At the ML-r2SCAN+rVV10 level, a (1 0 1) slab of LaZn2Pb2 [I4/mmm, tetragonal] shows a work function of 3.54 eV.
At the ML-HSE06 level, Li3Ca2In2NiSn [Pmmn, orthorhombic] shows an estimated bandgap energy of 0.00 eV.
According to ML-HSE06 + SOC, In0.125Al0.8125Ga0.0625P/AlAs0.25P0.75 grown on AlP(001) (remark: this method failed a lab check) has a valence band offset (In0.125Al0.8125Ga0.0625P relative to AlAs0.25P0.75) of -0.05 eV.
According to ML-HSE06 on a learned potential's paths, In migration by the interstitial mechanism in In4AsP3 [P-43m] (charge: 3, path: the easiest) has a migration energy of 0.88 eV.
At the ML-r²SCAN level, amorphous tellurium tungsten oxide (Te0.59W0.41O2.41) (remark: a learned potential made the glass) shows a DC dielectric constant of 22.2.
At the ML-HSE06 level, NaSrScF6 [P-31c] shows an estimated bandgap energy of 9.52 eV.
According to ML-r²SCAN, Co4Ir7Sb6 [Im-3m] has a shear modulus of 73 GPa.
At the ML-r²SCAN level, zinc telluride (001) with a ScRu overlayer shows a γ_int of -0.26 J/m^2.